Machine-learning estimates, not calculations

cubic LaAlO3(100)/orthorhombic CaTiO3(010) stack by surrogate r²SCAN+rVV10 => work of separation per unit area 2.89 J m⁻²
B2 YAg(111)/trigonal HfTe2(0001) stack by surrogate r²SCAN+rVV10 => work of separation per unit area 1.36 J m⁻²
rock-salt LaBi(100)/cubic AgSbF6(100) stack by surrogate r²SCAN+rVV10 (remark: this method failed a lab check: work of separation) => work of separation per unit area 1.22 J m⁻²
trigonal TiTe2(0001)/rhombohedral Y2C(0001) stack by surrogate r²SCAN+rVV10 => work of separation per unit area 2.49 J m⁻²
rhombohedral Bi4Se3(0001)/orthorhombic Cu2SnTe3(101) stack by surrogate r²SCAN+rVV10 => work of separation per unit area 0.46 J m⁻²
Fm-3m LaSb(100) on Cmcm Nb2B3(010) by surrogate r²SCAN+rVV10 => work of separation per unit area 2.74 J m⁻²
F-43m ZnSe(110) on Pnma La2TiO5(100) by surrogate r²SCAN+rVV10 => work of separation per unit area 1.36 J m⁻²
tetragonal Bi2O2Se(103)/PbFCl-type NdOCl(001) stack by surrogate r²SCAN+rVV10 => work of separation per unit area 0.54 J m⁻²
rock-salt NiO(100)/cubic BaSe(100) stack by surrogate r²SCAN+rVV10 => work of separation per unit area 0.63 J m⁻²
monoclinic Nb2Se(100)/tetragonal MnF2(100) stack by surrogate r²SCAN+rVV10 (remark: this method failed a lab check: work of separation) => work of separation per unit area 1.11 J m⁻²
I4/mcm Cr5B3(101) on P4/nmm BiOCl(001) by surrogate r²SCAN+rVV10 (remark: this method failed a lab check: work of separation) => work of separation per unit area 0.87 J m⁻²
cubic HoTl(110)/spinel MgSc2S4(100) stack by surrogate r²SCAN+rVV10 (remark: this method failed a lab check: work of separation) => work of separation per unit area 1.43 J m⁻²